# Values estimated by a neural network for possibly hypothetical materials

When Pt5Ga2Sb2 (space group P-1, no. 2) is calculated with ML-r2SCAN meta-GGA, the highest plasma frequency is 4.93 eV. We ran ML-r2SCAN meta-GGA on La3W (space group Imm2, no. 44) and found that its highest plasma frequency is 3.21 eV. We ran ML-r2SCAN meta-GGA on SrY2Al (space group Immm, no. 71) and found that its highest plasma frequency is 3.00 eV. When Sr2RhAl2 (space group C2/m, no. 12) is calculated with ML-r2SCAN meta-GGA, the highest plasma frequency is 3.95 eV. We ran ML-r2SCAN meta-GGA on Y2Ta2WGe4 (space group P21/c) and found that its highest plasma frequency is 2.89 eV. We ran ML-r2SCAN meta-GGA on Sc3Zr (space group Pmm2, no. 25) and found that its highest plasma frequency is 2.95 eV. When GaMn4Pt5 (space group Pmmm) is calculated with ML-r2SCAN meta-GGA, the highest plasma frequency is 3.71 eV. When Rh4SnSi3 (space group Immm) is calculated with ML-r2SCAN meta-GGA, the highest plasma frequency is 5.19 eV. We ran ML-r2SCAN meta-GGA on Pt5GeBi (space group P4/mmm, no. 123) and found that its highest plasma frequency is 3.86 eV. We ran ML-r2SCAN meta-GGA on RhSi5Fe2 (space group I4/m, no. 87) and found that its highest plasma frequency is 2.85 eV. We ran ML-r2SCAN meta-GGA on Zr2RuGe2 (space group C2/m, no. 12) and found that its highest plasma frequency is 2.79 eV. When CrGeNiRh (space group Pmmm, no. 47) is calculated with ML-r2SCAN meta-GGA, the highest plasma frequency is 3.38 eV. When Y2Mg4Al9CoRu2 (space group P3m1) is calculated with ML-r2SCAN meta-GGA, the highest plasma frequency is 2.95 eV. When Ba2CaAs (space group R3m) is calculated with ML-r²SCAN+rVV10, the highest plasma frequency is 1.03 eV. When MgCu4PSn2 (space group P4/mmm, no. 123) is calculated with ML-r2SCAN meta-GGA, the highest plasma frequency is 6.05 eV. We ran ML-r2SCAN meta-GGA on MgTiPt2 (space group P4/mmm) and found that its highest plasma frequency is 4.98 eV. When LaZrGe (space group I4/mmm, no. 139) is calculated with ML-r2SCAN meta-GGA, the highest plasma frequency is 3.23 eV. When Sc6GeP2S3 (space group C2/m, no. 12) is calculated with ML-r2SCAN meta-GGA, the highest plasma frequency is 4.38 eV. We ran ML-r2SCAN meta-GGA on SrAuTe2F (space group P4/nmm, no. 129) and found that its highest plasma frequency is 4.61 eV. When LiPdPb4 (space group I4/mcm, no. 140) is calculated with ML-r²SCAN+rVV10, the highest plasma frequency is 5.12 eV. We ran ML-r2SCAN meta-GGA on Mg14Re18Ag21Ir3 (space group Cmmm, no. 65) and found that its highest plasma frequency is 3.88 eV. When Sr10YbAl4As2P5 (space group I4/mcm, no. 140) is calculated with ML-r2SCAN meta-GGA, the highest plasma frequency is 1.13 eV. We ran ML-r2SCAN meta-GGA on Sc6Pt2S (space group P2_1/c, no. 14) and found that its highest plasma frequency is 1.66 eV. We ran ML-r2SCAN meta-GGA on Sc2Au3 (space group I4/mmm, no. 139) and found that its highest plasma frequency is 4.63 eV. We ran ML-r²SCAN+rVV10 on Ba4AlCu (space group P2/m) and found that its highest plasma frequency is 2.18 eV. When Pt3Zn2Al (space group Cmmm, no. 65) is calculated with ML-r2SCAN meta-GGA, the highest plasma frequency is 8.54 eV. We ran ML-r2SCAN meta-GGA on Ca3Au3Mn8 (space group C2/m, no. 12) and found that its highest plasma frequency is 2.77 eV. We ran ML-r2SCAN meta-GGA on Sr2Hf2Sn (space group P-62m, no. 189) and found that its highest plasma frequency is 2.87 eV. We ran ML-r2SCAN meta-GGA on La6Y5Sc (space group Immm, no. 71) and found that its highest plasma frequency is 3.27 eV. When Ca3RuRh2 (space group P4/mmm, no. 123) is calculated with ML-r2SCAN meta-GGA, the highest plasma frequency is 6.06 eV. When PtMg3Ge2 (space group C2/m, no. 12) is calculated with ML-r2SCAN meta-GGA, the highest plasma frequency is 5.17 eV. When ScZnIn2Cu2Ni7 (space group Pm, no. 6) is calculated with ML-r2SCAN meta-GGA, the highest plasma frequency is 4.70 eV.